# Machine-learning estimates for possibly hypothetical materials

[ML-r2SCAN+rVV10 with HSE06 band edges] TiAl(101) on top of X2 oxyorthosilicate-structured Y2SiO5(001): Ec − EF at the interface = 2.40 eV
[ML-r2SCAN meta-GGA] Ba3Sb4Ru2O18 (Fddd) (remark: without LO-TO splitting): ω_max(Γ) = 787 cm-1
[ML-r2SCAN meta-GGA] SnSr2 (111) (Pnma): *H2O adsorption energy ΔE from r2SCAN = -0.92 eV
[ML-r2SCAN+U] W2Na2Br9Cl3 (C2/c): enthalpy of formation = -0.96 eV per atom
[an ML model of a dielectric-dependent hybrid + SOC] β-Al0.5In0.25Ga1.25O3/β-(Al0.75In0.25)2O3, (−201) orientation, at the in-plane lattice constant of β-Al1.5Ga0.5O3 (remark: this method failed a lab check): conduction-band edge of the second layer above that of the first layer = 0.70 eV
[ML-HSE06 hybrid DFT] Bi2YNa3S6 (C2/m): high-frequency dielectric constant ε∞ = 6.49
[ML-r2SCAN+rVV10] amorphous Zr66Zn34 oxide (remark: a learned potential made the glass): energy of formation ΔEf = -3.13 eV per atom
[ML-r2SCAN meta-GGA] Ag3Ru on a-HfO2 (remark: a learned potential made the glass): work of separation with slabs frozen at the interface geometry = 0.60 J/m2